These calculated values have been blurred a little, so none is exact

compound & case & method & transition level ε(1-/2-) measured from the VBM [eV] \\
\hline
gallium nitride (GaN) & pair made of a Ga vacancy and a Ge-for-Ga substitution & approximate HSE06 & 1.73 \\